A fitted model's guesses for materials that may not exist (not calculations):

The (511) face of Os$_{3}$Nb$_{2}$Ta in No. 65 was studied in ML-r²SCAN, where its electron work function equals 4.4 eV.
The (001) surface of NaCaBiN2 in Pmmm was studied in ML-r²SCAN, where its electron work function equals 3.3 eV.
The (11-1) face of Zr$_{32}$N$_{43}$ in No. 12 was studied in ML-r²SCAN, where its electron work function equals 5.0 eV.
The (302) face of Ni$_{3}$Sc$_{2}$Ge$_{4}$ in No. 62 was studied in ML-r²SCAN, where its electron work function equals 4.3 eV.
Within ML-r2SCAN+rVV10, the (103) surface of Y3SiS2 in Immm is found to have an electron work function of 3.0 eV.
The (001) surface of ErPtIn in Pnma was studied in ML-r²SCAN, where its electron work function equals 3.6 eV.
The (010) face of Zn$_{2}$K$_{3}$O$_{4}$ in No. 15 was studied in ML-r²SCAN, where its electron work function equals 3.5 eV.
Within ML-r²SCAN, the (401) face of ScC$_{4}$N$_{4}$ in No. 12 is found to have an electron work function of 4.9 eV.
The (110) surface of Pd2AuTe4 in C2/m was studied in ML-r2SCAN+rVV10, where its electron work function equals 5.0 eV.
Within ML-r²SCAN, the (10-12) face of Cr$_{3}$AlTe$_{6}$ in No. 162 is found to have an electron work function of 5.1 eV.
Within ML-r²SCAN, the (110) face of PuS$_{6}$ in No. 221 is found to have an electron work function of 5.5 eV.
The (10-10) face of CoSb in No. 194 was studied in ML-r²SCAN, where its electron work function equals 4.8 eV.
The (001) surface of Cr2Cu2Sb3Pd4O19 in I-4m2 was studied in ML-r²SCAN, where its electron work function equals 6.1 eV.
Within ML-r²SCAN, the (001) face of AgNiIn$_{7}$Al$_{7}$K$_{4}$ in No. 139 is found to have an electron work function of 1.9 eV.
The (201) surface of Zn3Sn4 in Pnma was studied in ML-r²SCAN, where its electron work function equals 4.2 eV.
Within ML-GGA-PBEsol, the (110) face of PtZr$_{4}$ in No. 87 is found to have an electron work function of 3.5 eV.